Estimated by a model fitted to DFT

[ML-estimated HSE06] bulk hexagonal BN, C_N-Fe_i complex (remark: shallow levels aren't counted): +1/0 level relative to the VBM = 2.52 eV
[ML-estimated HSE06] rhombohedral LaAlO3 (R-3c), substitutional carbon on the lanthanum sublattice next to an extra, interstitial beryllium atom (remark: shallow levels aren't counted): ε(-1/-3) referenced to the valence band edge = 4.34 eV
[surrogate HSE06] HfSiO4 (I41/amd), complex of Zr substituting for Si and a vacancy on the O site: equilibrium binding energy at mid-gap = 0.52 eV
[surrogate HSE06] zinc-blende GaAs, Mn on the Ga sublattice immediately neighbouring the Te_As substitutional defect: binding energy (positive if they attract) (Fermi level at the conduction band's bottom) = 0.59 eV